# Values estimated by a neural network for materials that may not exist

Calculations on a cubic Ta$_{2}$WAu(110) slab (No. 225) with ML-RPBE yield a RPBE-calculated hydrogen adsorption energy ΔE_H* of -0.8 eV.
With ML-HSE06, we obtain for triclinic Cs$_{2}$U$_{3}$O$_{8}$(TeO$_{3}$)$_{2}$ (No. 2) a predicted bandgap of 3.9 eV.
Calculations on tetragonal RaGaAlS$_{4}$ (No. 125) with ML-r2SCAN+rVV10, without spin-orbit coupling, over all directions yield a m$_{e}$* of 0.4 mₑ.
With ML-r2SCAN+rVV10, we obtain for trigonal SnB$_{2}$O$_{3}$Cl$_{2}$ (No. 157) (at 300 kelvin) a lattice thermal conductivity κ$_{pure}$ of isotopically pure material of 9 W m⁻¹ K⁻¹.